Surrogate-model predictions (not calculations):

Within ML-DFT (PBEsol), the nickel telluride NiTe5 in Cmmm, orthorhombic is found to have a rigidity modulus of 19.3 GPa.
La2GdSbO7 in P4/nmm was studied in ML-DFT (r2SCAN), where its rigidity modulus equals 74 GPa.
the La-Fe-Cu compound La2Fe6Cu in P4/mmm, tetragonal was studied in ML-r2SCAN+rVV10, where its rigidity modulus equals 29.4 GPa.
the Pd-Ag-Au compound Pd8AgAu2 in C2/m, monoclinic was studied in ML-DFT (r2SCAN), where its rigidity modulus equals 46.9 GPa.